Formula	Symmetry	System	Theory	Remark	Result
(0001)-oriented BaTcO$_3$ surface	R-3m	from the bulk band edges	ML-r2SCAN+U	-	IP 2.84 eV
Zr$_3$Ir deposited on a-ZrO$_2$	-	-	ML-DFT (r2SCAN)	a learned potential made the glass	unrelaxed work of adhesion 3.95 J/m2